Surrogate-model predictions

compound, functional, remark, work of separation W_sep [J/m^2]
NiAl(110) on ZnAl2O4(001) (spinel structure), estimated r2SCAN+rVV10, this method failed a lab check: a work of adhesion's change between two substrates, 1.15
ZrSi2-type HfGe2 (010) with a L12 Ni3Si (100) overlayer, estimated r2SCAN+rVV10, -, 4.27
rhombohedral Al6Ge5 (10-11) with a cubic ThN (111) overlayer, estimated r2SCAN+rVV10, this method failed a lab check: work of separation, 2.9
rutile RuO2 (110) with a tetragonal Nb4O5 (100) overlayer, estimated r2SCAN+rVV10, -, 5